Surrogate-model predictions

When Mg_Si + V_Si complex, q = -2 in SiC (4H) is calculated with ML-predicted r2SCAN, the long-range migration barrier is 3.92 eV.
When vacancy-mediated Ni diffusion in La2O3 in P-3m1 (hexagonal, on La's site, paired with a vacancy of La, charge -2) is calculated with ML-estimated r2SCAN, the rate-limiting migration barrier is 2.1 eV.
We ran ML-estimated r2SCAN on migration of interstitial palladium in GaP in F-43m (zinc-blende, charge 0) and found that its migration energy is 0.44 eV.